These calculated values have been blurred a little, so none is exact.

The approximate r²SCAN data give the E(impurity in Ge) − E(impurity in Si) for Te replacing Ge or Si at the interface between Ge and the Si(110) substrate (1.59×10¹⁴/cm²) as about -0.18 eV.
The value we adopt for the approximate r²SCAN+rVV10 with HSE06 band edges ΔEv (PtP2 relative to CaZrO3) of Pa-3 PtP2(100) on Pnma CaZrO3(010) is 2.92 eV.
In approximate PBE0, the (+7/+5) level relative to the valence band maximum associated with the complex formed by a substitutional C impurity at the O site and a substitutional Ge impurity at the Ga site (CO–GeGa) in β-gallium oxide (remark: the host may rearrange around C_O–Ge_Ga(+7); C_O–Ge_Ga(+7) may not be converged; C_O–Ge_Ga(+5) may not be converged; the host may rearrange around C_O–Ge_Ga(+5)) is about 1.41 eV.
Estimated (+1/-1) level relative to the valence band maximum for In on Ga's site next to interstitial H in β-Ga2O3 (C2/m) (remark: at or just beyond a band edge in HSE06) (approximate HSE06): about 4.7 eV.
Result for the complex formed by a substitutional Si impurity at the As site and a substitutional Si impurity at the As site (SiAs–SiAs) in cubic boron arsenide, approximate HSE06 level, pair binding energy for neutral defects (isolated defects minus complex): -0.24 eV.
For reference, the approximate HSE06 + spin-orbit coupling ΔEc (GaAs0.1875P0.8125 relative to GaAs) for the GaAs/GaP0.8125As0.1875 heterojunction on a (001) GaAs substrate is about 0.17 eV.
Evaluating the pair binding energy for neutral defects (isolated defects minus complex) for Cd on Ga's site next to Mn on Ga's site in wurtzite GaN (P63mc) with approximate HSE06 gives 1.18 eV.
In approximate r²SCAN, the upper limit of the migration energy for three-dimensional diffusion associated with diffusion of Hf-site Si via Hf vacancies in hafnium oxide (HfO2) (#14, monoclinic, net charge -4) is 4.87 eV.
Method: approximate r²SCAN (VASP, relaxed, spin orbit: False); property: impurity segregation energy from the bulk; structure: a-Ni0.50Si0.50/Si (contact sample 3, dopant: In_Si, plane 3, site 1, NN: 4 Si); value: -0.32 eV.
Modelling Pt interstitial migration in germanium dioxide (GeO2) (#152, α-quartz, net charge 0) with approximate HSE06, one finds that the migration energy barrier along the [0 0 1] direction is about 0.70 eV.
In this work, the highest TS energy among impurity hops for diffusion of Zn-site Cu via Zn vacancies in zinc sulfide (ZnS) (#216, zinc-blende, doubly negative, unpaired electrons: 1) at the approximate r²SCAN level is about 1.13 eV.
Based on approximate r²SCAN, the work of separation W_sep without relaxation for a largely disordered Al3Be gate electrode on amorphous ZrO2, with 4.5 O/nm² at the interface (remark: a learned potential made the glass) is estimated at about 3.77 J/m2.
The approximate HSE06 + spin-orbit coupling functional places the ΔEv (CdS0.3125Se0.6875 relative to Cd0.375Mg0.625S0.125Se0.875) for the CdSe0.6875S0.3125/Cd0.375Mg0.625S0.125Se0.875 heterojunction on a (001) InP substrate at 0.46 eV.
The entry for the complex formed by a substitutional Ca impurity at the Al site and a N-site vacancy (CaAl–VN) in 2H-aluminum nitride records the approximate HSE06 pair binding energy for neutral defects (isolated defects minus complex) as about 4.85 eV.
